Surrogate-model predictions

{"compound": "HfO2", "space_group": "Pca21", "system": "nearest-neighbor pair of interstitial potassium and a magnesium atom occupying a hafnium site", "method": "estimated HSE06", "charge-conserving binding energy for Mg_Hf(-2) + K_i(-1) → Mg_Hf–K_i(-3) [eV]": 0.31}